Surrogate-model predictions

Task: estimate the estimated HSE06 result for Fe on Zr's site next to a vacancy of Zr in HfZrO4 in Pc (an ordered alloy) (remark: shallow levels aren't counted).
Answer: (-1/-2) defect level above the top of the valence band 1.67 eV

Q: What does ML-HSE06 give for a substitutional F impurity at the O site adjacent to a substitutional Mo impurity at the Ti site in anatase (TiO$_2$) (remark: shallow levels aren't counted)?
A: The (+2/+1) defect level below the bottom of the conduction band is 0.45 eV.

Q: What does ML-predicted HSE06 give for a substitutional In impurity at the Sn site adjacent to a substitutional Zr impurity at the Sn site in rutile SnO$_2$ in P4$_2$/mnm?
A: The E$_{bind}$ for ($\mathrm{In_{Sn}}$-$\mathrm{Zr_{Sn}}$)[+1] formed from $\mathrm{In_{Sn}}$[+1] + $\mathrm{Zr_{Sn}}$[0] (positive if bound) is 0.33 eV.

Q: What does surrogate HSE06 give for a substitutional Cu impurity at the Ga site adjacent to a vacant N site in wurtzite GaN?
A: The E$_{bind}$ for ($\mathrm{Cu_{Ga}}$-$\mathrm{Va_{N}}$)[0] formed from $\mathrm{Cu_{Ga}}$[-1] + $\mathrm{Va_{N}}$[+1] (positive if bound) is 1.78 eV.

Q: What does ML-estimated HSE06 give for Ca on W's site next to Mg on W's site in 2H-WS2 in P63/mmc?
A: The E$_{bind}$ for ($\mathrm{Ca_{W}}$-$\mathrm{Mg_{W}}$)[-2] formed from $\mathrm{Ca_{W}}$[-1] + $\mathrm{Mg_{W}}$[-1] (positive if bound) is 0.91 eV.

Q: What does ML-predicted HSE06 give for a substitutional Sr impurity at the In site adjacent to a substitutional Sr impurity at the In site in zinc-blende InP in F$\bar{4}$3m?
A: The E$_{bind}$ for ($\mathrm{Sr_{In}}$-$\mathrm{Sr_{In}}$)[-2] formed from $\mathrm{Sr_{In}}$[-1] + $\mathrm{Sr_{In}}$[-1] (positive if bound) is -0.33 eV.

Task: estimate the ML-estimated r2SCAN result for Nb migration by the vacancy mechanism in TiC in Fm-3m (rock-salt, on Ti's site, paired with a vacancy of Ti).
Answer: migration barrier 5.44 eV

Task: estimate the estimated HSE06 result for diffusion of F-site N via F vacancies in orthorhombic YF$_3$ in Pnma (singly negative).
Answer: migration barrier 0.87 eV

Task: estimate the estimated HSE06 result for the C interstitial adjacent to the Li interstitial in romarchite (SnO).
Answer: E$_{bind}$ for ($\mathrm{C_{i}}$-$\mathrm{Li_{i}}$)[+3] formed from $\mathrm{C_{i}}$[+2] + $\mathrm{Li_{i}}$[+1] (positive if bound) -0.1 eV

Q: What does ML-HSE06 give for a substitutional F impurity at the O site adjacent to a native Si interstitial in alpha-quartz SiO$_2$ in P3$_2$21?
A: The E$_{bind}$ for E$_F$ at the CBM (positive if bound) is 0.69 eV.

Task: estimate the estimated HSE06 result for a substitutional Ca impurity at the Hf site adjacent to a substitutional Sn impurity at the Hf site in ferroelectric orthorhombic HfO$_2$.
Answer: E$_{bind}$ for ($\mathrm{Ca_{Hf}}$-$\mathrm{Sn_{Hf}}$)[-4] formed from $\mathrm{Ca_{Hf}}$[-2] + $\mathrm{Sn_{Hf}}$[-2] (positive if bound) -0.39 eV

Task: estimate the ML-HSE06 result for a substitutional C impurity at the O site adjacent to the Mn interstitial in bixbyite In$_2$O$_3$ in Ia$\bar{3}$ (remark: shallow levels aren't counted).
Answer: (+5/+4) defect level above the top of the valence band 1.44 eV

Task: estimate the estimated r2SCAN result for diffusion of Si-site Sn via Si vacancies in diamond-cubic Si in Fd$\bar{3}$m (singly positive).
Answer: migration barrier 1.66 eV

Q: What does ML-r2SCAN give for diffusion of W-site Ge via W vacancies in bcc W in Im$\bar{3}$m?
A: The migration barrier is 2.19 eV.

Task: estimate the surrogate HSE06 result for diffusion of interstitial S in bixbyite Sc$_2$O$_3$ in Ia$\bar{3}$ (net charge 0).
Answer: migration barrier 1.45 eV

Task: estimate the surrogate HSE06 result for a substitutional Ag impurity at the La site adjacent to the H interstitial in A-La$_2$O$_3$.
Answer: E$_{bind}$ for E$_F$ at the CBM (positive if bound) 0.07 eV